Surrogate-model predictions

formula; case; method; binding energy evaluated at the valence band's top [eV]
hexagonal GaN; Nb_Ga-V_N pair; surrogate HSE06; -1.72